Estimated by a model fitted to DFT

1. CuMnAs(001) [P4/nmm]/BaI2(001) [Pnma] junction: ML-estimated r²SCAN+rVV10 (remark: this method failed a lab check: work of separation) interfacial work of separation 0.67 J/m²
2. Cd(0001) in contact with CdF2(111) (fluorite structure): ML-estimated r²SCAN+rVV10 (remark: this method failed a lab check: a work of adhesion's change between two substrates) interfacial work of separation 0.61 J/m²
3. Pnma Ni2Ge(100) on Fm-3m Ag(100): ML-estimated r²SCAN+rVV10 interfacial work of separation 2.1 J/m²
4. Pm-3m TaIr3(111) on I4/mmm Gd2BiO2(001): ML-estimated r²SCAN+rVV10 interfacial work of separation 3.4 J/m²
5. Ti(0001) [P63/mmc]/W2C(101) [Pbcn] junction: ML-estimated r²SCAN+rVV10 interfacial work of separation 5.55 J/m²
6. Ir(111) [Fm-3m]/NiGe(001) [Pnma] junction: ML-estimated r²SCAN+rVV10 interfacial work of separation 3.43 J/m²
7. PtSb(10-11) [P63/mmc]/RuO2(110) [P42/mnm] junction: ML-estimated r²SCAN+rVV10 interfacial work of separation 1.55 J/m²
8. BiFeO3(11-20) [R3c]/LaAlO3(11-20) [R-3c] junction: ML-estimated r²SCAN+rVV10 interfacial work of separation 3.34 J/m²
9. Ir(100) [Fm-3m]/Ni2B(110) [I4/mcm] junction: ML-estimated r²SCAN+rVV10 interfacial work of separation 4.93 J/m²
10. Ta2GaC(0001) [P63/mmc]/CaMg2N2(0001) [P-3m1] junction: ML-estimated r²SCAN+rVV10 (remark: this method failed a lab check: work of separation) interfacial work of separation 1.37 J/m²
11. Cu3TaS4(110) [P-43m]/GaSb(110) [F-43m] junction: ML-estimated r²SCAN+rVV10 interfacial work of separation 0.65 J/m²
12. TiAl(110) [P4/mmm]/TlInTe2(211) [I4/mcm] junction: ML-estimated r²SCAN+rVV10 (remark: this method failed a lab check: work of separation) interfacial work of separation 1.27 J/m²